Estimates for ideal, clean interfaces

Task: estimate the ML-predicted r2SCAN+rVV10 result for a TaNi2 (001)/hexagonal CdS (11-20) junction (remark: this method failed a lab check: work of separation).
Answer: interfacial work of separation 2.09 J/m2

Q: What does ML-predicted r2SCAN+rVV10 give for a TaGe2 (0001)/TaN (10-10) [P-62m] junction?
A: The interfacial work of separation is 3.8 J/m2.